## Mg2Ti6Zn in Fmmm
ML-DFT-r2SCAN results
figure of merit ρ0λ: 20.5 ×10⁻¹⁶ Ω m²

## Ca4BiSbO in Cmcm
ML-r2SCAN shifted to the HSE06 gap + SOC results
E_onset (direct absorption, α = 1/μm): 1.45 eV

## KRbGa11I3O28 in P-3m1
ML-r2SCAN + SOC results
energy separation of the spin-split conduction bands: 0.0 meV

## YGaO3 in Pnma
ML-DFT-r2SCAN results
gap to the next-higher conduction band: 1.35 eV

## Y2HfNi4PdAu in P-4m2
ML-DFT-r2SCAN results
reflectivity for light of wavelength 450 nm: 52.4 %

## Sr2YF7 in R-3
ML-DFT-r2SCAN results
m* of holes parallel to the (001) plane: 12.4 m₀

## sodium hydrosulfide in P21/m
ML-DFT-r2SCAN results
phonon free energy at 600 K: -68 meV per atom

## NaSrF3 in Pm-3m, (110) surface
ML-DFT-r2SCAN results
mean of the two principal surface stresses (tension positive): 0.39 N/m

## rubidium calcium carbonate fluoride in P-6c2
ML-DFT-r2SCAN results
stabilisation energy of the electron polaron: 190 meV

## LiMgCuGa in F-43m
ML-DFT-r2SCAN results
L* value: 66.7

## K2CuH3 in P63/mmc
ML-r2SCAN+rVV10 results
E_coh: 2.34 eV/atom

## SrCuAlSi2 in I-4m2
ML-DFT-r2SCAN results
density of states at the Fermi level: 0.206 per eV per atom

## FeNiGe in C2
ML-DFT-r2SCAN results
absorptive part ε2 of the complex permittivity for 633 nm light: 22.1

## AgOs2 in P63/mmc
ML-DFT-r2SCAN results
reflectivity for light of wavelength 550 nm: 62.2 %

## K3Mn2Cl7 in I4/mmm
ML-r2SCAN+U results
valence-band separation Ev1 − Ev2 within the VBM spin channel: 0.002 eV

## AgNi2F12 in P-1
ML-r2SCAN+U+rVV10 results
figure of merit ρ0λ: 124 ×10⁻¹⁶ Ω m²

## Ba2CaZrH2O4 in P4/mmm
ML-r2SCAN+rVV10 and r2SCAN results
ωLO,max: 1177 cm-1

## PtY2CdO5 in Immm
ML-r2SCAN+U and HSE06 results
ωLO,max: 722 cm-1

## Y3Pt2AuIn3 in P-62m
ML-DFT-r2SCAN results
average interband ε₂ between 800 and 2500 nm: 21.5

## ordered BaSi0.5Ge0.5AsP in I222
ML-r2SCAN shifted to the HSE06 gap results
absorption coefficient at 589 nm from direct transitions: 2.8 per μm

## Sr2Al2TiO7 in P21
ML-DFT-r2SCAN results
mean sound velocity vm: 4.06 km/s

## SrCuZn2Al in Imm2
ML-DFT-r2SCAN results
Im ε_inter at ħω = 3 eV: 6.42

## Nb8Sn in I4/mmm
ML-DFT-r2SCAN results
Im ε_inter at ħω = 3 eV: 18.7

## Hf5Ta10Si9 in Fdd2
ML-DFT-r2SCAN results
reflectivity at the dip wavelength: 46.6 %

## ordered Sr0.5Ca0.5CuO2 in Amm2, at 300 K
ML-r2SCAN+rVV10 results
LTC along the c-axis: 3.49 W/(m K)

## Ca16Zn2PoRh4 in P212121
ML-r2SCAN+rVV10 results
mass per unit volume: 3.38 g/cc

## SrMn2Ru4O11 in C2/c
ML-DFT-r2SCAN results
μ_0M_s: 0.148 T

## P2SnF8 in P-1
ML-r2SCAN+rVV10 results
highest phonon frequency ω_max: 926 cm-1

## Ag2ReI6 in P21/c
ML-r2SCAN+rVV10 results
energy of zero-point lattice vibrations: 15.6 meV per atom

## Hf3Cu in P4/mmm
ML-DFT-r2SCAN results
C_abs/V of a small sphere in water (400–700 nm): 16.4 μm²/μm³

## HgMnIn4S8 in Cm
ML-r2SCAN+rVV10 results
magnetization M: 0.000 μ_B/atom

## K2Yb2Bi2RuO10 in Cc
ML-r2SCAN and HSE06 results
ωLO,max: 700 cm-1